These calculated values have been blurred a little, so none is exact.

For a system consisting of Hf on In's site next to W on In's site in InGaZnO4 (P2/m, an ordered alloy), the approximate HSE binding energy (positive if they attract) (between neutral defects) is -0.6 eV.
For reference, the approximate HSE binding energy (positive if they attract) (between neutral defects) for the (Al_La–H_i) defect complex in hexagonal lanthana is 0.94 eV.
The approximate HSE result for the binding energy (positive if they attract) (between neutral defects) of P on Si's site next to Sb on Si's site in zinc-blende SiGe (F-43m, an ordered alloy) (remark: P_Si(+1) can rearrange into a lower defect) is about -0.48 eV.
The table lists the approximate HSE binding energy (positive if they attract) (between neutral defects) for the (O_C–C_i) defect complex in cubic diamond (carbon) as 9.97 eV.
When Sr on La's site next to a vacancy of La in hexagonal La2O3 (P-3m1) (remark: the host may rearrange around Sr_La–v_La(0); the host may rearrange around v_La(0)) is treated with approximate HSE, the binding energy (positive if they attract) (between neutral defects) is about 0.8 eV.
Going by approximate HSE, the binding energy (positive if they attract) (between neutral defects) for Sc on Hf's site next to Sr on Hf's site in HfZrO4 (Pc, an ordered alloy) should be about 0.3 eV.
Next is the (Be_Al–Ti_Al) defect complex in AlN (aluminum nitride), where approximate HSE puts the binding energy (positive if they attract) (between neutral defects) at about 3.19 eV.
